Estimated by a model fitted to DFT

Within ML-predicted r2SCAN+rVV10, orthorhombic Sr2Si(100) on an orthorhombic Cs2P3(001) substrate is found to have a work of separation W_sep of 0.43 J m-2.
Within ML-predicted r2SCAN+rVV10, Pm-3m Ti3InN(100) on Pnma P2O5(100) (remark: this method failed a lab check: work of separation) is found to have a work of separation W_sep of 0.6 J m-2.
tetragonal GeO2(100) on an orthorhombic Li2PdO2(011) substrate was studied in ML-predicted r2SCAN+rVV10, where its work of separation W_sep equals 0.68 J m-2.
Within ML-predicted r2SCAN+rVV10, Fm-3m Au(100) on P42/mnm MgF2(100) (remark: this method failed a lab check: work of separation) is found to have a work of separation W_sep of 0.33 J m-2.
hexagonal YGa2(11-20) on an orthorhombic RuB2(100) substrate was studied in ML-predicted r2SCAN+rVV10, where its work of separation W_sep equals 2.74 J m-2.
Within ML-predicted r2SCAN+rVV10, Pm-3n W(110) on F-43m TiCoSb(110) (remark: this method failed a lab check: work of separation) is found to have a work of separation W_sep of 3.8 J m-2.
Within ML-predicted r2SCAN+rVV10, tetragonal NbP(001) on a cubic BaSe(100) substrate (remark: this method failed a lab check: work of separation) is found to have a work of separation W_sep of 1.4 J m-2.
Within ML-predicted r2SCAN+rVV10, Pm-3m ScAl3(111) on P63/mmc Ti(0001) is found to have a work of separation W_sep of 3.78 J m-2.